formula & space group & system & functional & VBM depth below vacuum [eV] \\
\hline
La2CuScSe5 & Cmc21 & (310) surface, from the bulk band edges & ML-DFT-HSE06 & 5.20 \\
AlAuHg2S4 & No. 121 & (110) slab, from the bulk band edges & ML-DFT-HSE06 & 6.36 \\